These calculated values have been blurred a little, so none is exact

baddeleyite-type HfO2, Si_Hf-N_i complex; approximate HSE06 (remark: N_i can rearrange into a lower defect); binding energy (positive if they attract) (between neutral defects): 1.38 eV